formula	method	remark	density [g/cm³]
K$_{14.6}$Sn$_{14.2}$Al$_{14.2}$O$_{57}$ glass	ML-r2SCAN+rVV10	a learned potential made the glass	4.01
Si$_{21.2}$Zr$_{5.4}$Ti$_{4.7}$Al$_{2.4}$O$_{66.3}$ glass	ML-r2SCAN+rVV10	a learned potential made the glass	2.86